Machine-learning estimates, not calculations

{"formula": "hexagonal Nb₃S₄ (101̄0)/hexagonal Be (0001)", "xc": "estimated r²SCAN+rVV10", "separation work [J/m^2]": 1.7}
{"formula": "hexagonal Sm (0001)/CsCl-type HoRh (111)", "xc": "estimated r²SCAN+rVV10", "separation work [J/m^2]": 3.2}
{"formula": "Na (110) on a LaPO₄ (001) substrate", "xc": "estimated r²SCAN+rVV10", "remark": "this method failed a lab check: a work of adhesion's change between two substrates", "ideal work of separation (W_sep) [J/m^2]": 0.7}
{"formula": "tetragonal Ta₅Si₃ (211)/cubic RbI (100)", "xc": "estimated r²SCAN+rVV10", "remark": "this method failed a lab check: work of separation", "separation work [J/m^2]": 0.5}
{"formula": "cubic GeTe (111)/cubic Ge (110)", "xc": "estimated r²SCAN+rVV10", "separation work [J/m^2]": 0.8}
{"formula": "bct In (001)/rhombohedral AlF₃ (101̄4)", "xc": "estimated r²SCAN+rVV10", "remark": "this method failed a lab check: work of separation", "separation work [J/m^2]": 0.2}
{"formula": "tetragonal Ta₂Ni (110)/monoclinic NbAs₂ (101̄)", "xc": "estimated r²SCAN+rVV10", "separation work [J/m^2]": 3.6}
{"formula": "R-3m KNdS2(0001) on C2/c SrGa4O7(110)", "xc": "estimated r²SCAN+rVV10", "separation work [J/m^2]": 0.6}
{"formula": "rhombohedral Ga₂O₃ (101̄1)/M-LiTa₃O₈ (010)", "xc": "estimated r²SCAN+rVV10", "separation work [J/m^2]": 1.8}
{"formula": "face-centered cubic Pd (111)/body-centered cubic Nb (110)", "xc": "estimated r²SCAN+rVV10", "separation work [J/m^2]": 5}
{"formula": "Co2Si-type Ni₂Ge (101)/hexagonal Ti (0001)", "xc": "estimated r²SCAN+rVV10", "separation work [J/m^2]": 4.5}
{"formula": "cubic RuTe₂ (100)/anti-K2NiF4-type Ca₄P₂O (001)", "xc": "estimated r²SCAN+rVV10", "separation work [J/m^2]": 0.6}
{"formula": "P3121 Te(10-10) on R-3m Al4C3(0001)", "xc": "estimated r²SCAN+rVV10", "separation work [J/m^2]": 0.4}
{"formula": "Al (111) on a polar orthorhombic hafnia-type HfO₂ (110) substrate", "xc": "estimated r²SCAN+rVV10", "remark": "this method failed a lab check: a work of adhesion's change between two substrates", "ideal work of separation (W_sep) [J/m^2]": 1.4}
{"formula": "cubic TaC (100)/orthorhombic PtGe₂ (101)", "xc": "estimated r²SCAN+rVV10", "separation work [J/m^2]": 2}
{"formula": "tetragonal Ti₅Se₄ (100)/cubic AlAs (110)", "xc": "estimated r²SCAN+rVV10", "remark": "this method failed a lab check: work of separation", "separation work [J/m^2]": 0.4}
{"formula": "Ni (001) on a Ta₃N₅ (110) substrate", "xc": "estimated r²SCAN+rVV10", "remark": "this method failed its lab check", "ideal work of separation (W_sep) [J/m^2]": 2.5}
{"formula": "face-centered cubic Th (111)/hexagonal MgTe (101̄0)", "xc": "estimated r²SCAN+rVV10", "remark": "this method failed a lab check: work of separation", "separation work [J/m^2]": 1}
{"formula": "L12 TmIn₃ (111)/tetragonal TiSb₂ (112)", "xc": "estimated r²SCAN+rVV10", "separation work [J/m^2]": 1.6}
{"formula": "Pm-3n V3Ge(100) on I41/amd MoB(001)", "xc": "estimated r²SCAN+rVV10", "separation work [J/m^2]": 4}
{"formula": "P63/mcm Y5Si3(0001) on R-3 ZnGeO3(0001)", "xc": "estimated r²SCAN+rVV10", "remark": "this method failed a lab check: work of separation", "separation work [J/m^2]": 2.7}
{"formula": "orthorhombic Cu₃Sn (001)/hexagonal PtSb (101̄0)", "xc": "estimated r²SCAN+rVV10", "separation work [J/m^2]": 1.8}
{"formula": "fcc Cu (111)/cubic CoSi₂ (110)", "xc": "estimated r²SCAN+rVV10", "separation work [J/m^2]": 3.3}
{"formula": "cubic GaAs (111)B/trigonal Pr₂O₃ (0001)", "xc": "estimated r²SCAN+rVV10", "separation work [J/m^2]": 1.1}
{"formula": "rhombohedral LaCuO₂ (011̄2)/tetragonal Ca₄As₂O (001)", "xc": "estimated r²SCAN+rVV10", "separation work [J/m^2]": 0.8}
{"formula": "scheelite-type CaZnF₄ (101)/monoclinic HgCdO₂ (111̄)", "xc": "estimated r²SCAN+rVV10", "separation work [J/m^2]": 0.8}
{"formula": "A15 W (100)/tetragonal Co₂B (110)", "xc": "estimated r²SCAN+rVV10", "separation work [J/m^2]": 5.7}
{"formula": "FeB-type TiB (101)/CrB-type NiB (111)", "xc": "estimated r²SCAN+rVV10", "separation work [J/m^2]": 4.5}
{"formula": "orthorhombic V₆Si₅ (011)/TiO₂ (110) (P4₂/mnm)", "xc": "estimated r²SCAN+rVV10", "remark": "this method failed a lab check: work of separation", "separation work [J/m^2]": 1.6}
{"formula": "P21/c Pd7Se2(10-1) on I4mm BaSrTi2O6(110) [perovskite (100)]", "xc": "estimated r²SCAN+rVV10", "remark": "this method failed a lab check: work of separation", "separation work [J/m^2]": 1.2}
{"formula": "cubic ScS (100)/cubic Ca (110)", "xc": "estimated r²SCAN+rVV10", "separation work [J/m^2]": 0.8}
{"formula": "C11b TaNi₂ (001)/rhombohedral Ti₅Al₂C₃ (0001)", "xc": "estimated r²SCAN+rVV10", "separation work [J/m^2]": 4.8}